These calculated values have been blurred a little, so none is exact

{"formula": "anatase TiO2", "sg": "I41/amd", "case": "Mg on Ti's site next to Mg on Ti's site", "xc": "approximate HSE", "remark": "the host may rearrange around Mg_Ti–Mg_Ti(-1)", "E_b (energy released on pairing) for Mg_Ti[-1] + Mg_Ti[0] → (Mg_Ti–Mg_Ti)[-1] [eV]": 1.12}